formula	space group	case	functional	remark	result
interface between Tl(0001) and BN(0001) (layered boron nitride type)	-	-	ML-r²SCAN+rVV10 with HSE06 band edges	-	Schottky barrier Φn 2.32 eV
Y₂W₃O₁₂ (yttrium tungstate)	P4, #75	-	ML-HSE06	-	predicted E_gap 5.76 eV
FeP (iron(III) phosphide)	P6/mmm, #191	-	ML-PBEsol	-	ρ(300 K) 37.2 μΩ cm
In0.75Al0.25As0.875Sb0.125/GaAs0.125Sb0.875 on InAs0.75Sb0.25(001)	-	-	ML-HSE06 + SOC	this method failed a lab check	CBO (GaAs₀.₁₂₅Sb₀.₈₇₅ − In₀.₇₅Al₀.₂₅As₀.₈₇₅Sb₀.₁₂₅) 0.36 eV
Cs₂TcCl₂F₄	C2/m, #12	-	ML-r²SCAN+D4	-	bulk elastic modulus 19.3 GPa
CaBi₂TiO₆	P2₁/c, #14	Ca and Bi on each other's sites, charge: 0	ML-r2SCAN	-	formation energy of a close antisite pair 0.44 eV
GdY₅TiO₁₃	P2₁, #4	-	ML-r²SCAN+rVV10	-	predicted E_gap 3.30 eV
In0.0625Al0.9375As0.8125P0.1875/GaAs0.0625P0.875Sb0.0625 on AlAs(001)	-	-	ML-HSE06 + SOC	this method failed a lab check	CBO (GaAs₀.₀₆₂₅P₀.₈₇₅Sb₀.₀₆₂₅ − In₀.₀₆₂₅Al₀.₉₃₇₅As₀.₈₁₂₅P₀.₁₈₇₅) 0.01 eV
TlAgSeS	I2₁2₁2₁, #24	-	ML-r²SCAN+rVV10	-	plasma frequency 0.27 eV
R-3m Sr2NBr(10-14) on I-4 Cu2ZnSnS4(001)	-	-	ML-r²SCAN+rVV10 with HSE06 band edges	-	VBO (Sr₂NBr − Cu₂ZnSnS₄) -0.20 eV
Ho₃Cu₄Sn₄	C2/m, #12	-	ML-r2SCAN	-	ρ(300 K) 21.6 μΩ cm
RbAuBr₃	I4/mmm, #139	-	ML-r²SCAN+rVV10	-	hole effective mass 0.171 m₀
In0.1875Ga0.8125As0.5625P0.4375/In0.625Al0.375P on InAs(001)	-	-	ML-HSE06 + SOC	this method failed a lab check	CBO (In₀.₆₂₅Al₀.₃₇₅P − In₀.₁₈₇₅Ga₀.₈₁₂₅As₀.₅₆₂₅P₀.₄₃₇₅) 0.56 eV
a-Ge₃₃S₃₂Se₂₅Sb₁₀	-	-	ML-r²SCAN+D3	a learned potential made the glass	formation energy -0.19 eV/atom
GaN(10-10)/Ni₂P interface	-	-	ML-r2SCAN	-	interfacial energy 1.37 J/m^2
CuCrGeS₄	Imma, #74	(1 2 0) surface plane	ML-r2SCAN	-	ionisation energy 5.50 eV
Cs4HfAg6Rh3	Cmcm	-	ML-r2SCAN	-	enthalpy of formation -0.01 eV/atom
amorphous Fe₆₉B₂₅Ga₆ alloy	-	-	ML-r2SCAN	a learned potential made the glass	mass density (ρ) 7.29 g/cm³
Sr₂Ge (distrontium germanide)	Pnma, #62	vacancy on the Sr sublattice (V_Sr)	ML-r²SCAN with HSE06 band edges	further charges may be stable	(0/−) charge transition level above the VBM 0.01 eV
a-Al₂O₃-TiO₂ (molar ratio 39.9:60.1)	-	-	ML-r2SCAN	a learned potential made the glass	static relative permittivity εr 16.0
LaCu5Zn7	Imm2	-	ML-r2SCAN	-	plasma frequency 4.54 eV
La₂Rh₅Sb₂	P4/mmm, #123	-	ML-r2SCAN	-	enthalpy of formation -0.70 eV/atom
amorphous SiO₂/HfO₂ with a mixed-oxide dipole layer (75% Th, 25% Sn)	-	-	ML-r2SCAN	a learned potential made the glass; this method failed a lab check; the HfO2 is largely crystalline	change in threshold voltage -0.326 V
a-Ge₀.₆B₀.₄O₀.₉N₀.₆	-	-	ML-r²SCAN with HSE06's shift	a learned potential made the glass; this method failed a lab check	predicted Tauc gap 3.90 eV